Machine-learning estimates, not calculations

At the surrogate r2SCAN+rVV10 level, P63/mmc Ti3Al(10-10) on P63/mmc SrAgP(10-12) (remark: this method failed a lab check: work of separation) shows a work of separation of 2.57 J m-2. At the surrogate r2SCAN+rVV10 level, Fd-3m Ge(110) on an I-43m Li3NbO4(110) substrate shows a work of separation of 0.6 J m-2. At the surrogate r2SCAN+rVV10 level, Pm-3m AuZn(110) on a P-3m1 CaCd2As2(0001) substrate (remark: this method failed a lab check: work of separation) shows a work of separation of 1.11 J m-2. At the surrogate r2SCAN+rVV10 level, Fm-3m TiN(100) on a Pm-3m RbAu(100) substrate (remark: this method failed a lab check: work of separation) shows a work of separation of 0.72 J m-2. At the surrogate r2SCAN+rVV10 level, Fm-3m Cu(100) on Im-3m Na(100) shows a work of separation of 1.16 J m-2. According to surrogate r2SCAN+rVV10, Fd-3m YPt2(100) on a Cmmm CdUO4(010) substrate (remark: this method failed a lab check: work of separation) has a work of separation of 2.26 J m-2. According to surrogate r2SCAN+rVV10, P4/mbm Mo3B2(110) on Pa-3 PdAs2(110) has a work of separation of 3.57 J m-2. According to surrogate r2SCAN+rVV10, Pna21 MgSiN2(010) on a Cmcm MgTi2O5(110) substrate has a work of separation of 2.15 J m-2. According to surrogate r2SCAN+rVV10, Fm-3m Co2MnAl(100) on a P-3m1 ZrTe2(0001) substrate has a work of separation of 1.43 J m-2. According to surrogate r2SCAN+rVV10, Fm-3m YN(100) on a Pa-3 MgTe2(100) substrate has a work of separation of 0.55 J m-2. At the surrogate r2SCAN+rVV10 level, C2/m CuAl(001) on Fm-3m LiBr(100) (remark: this method failed a lab check: work of separation) shows a work of separation of 0.53 J m-2. According to surrogate r2SCAN+rVV10, P21/c La2SiO5(100) on Cmc21 Sr2Nb2O7(010) has a work of separation of 0.86 J m-2.